* LiCa2RhH5 (P4/mmm): ML-r2SCAN total magnetic moment per atom 0.000 μB per atom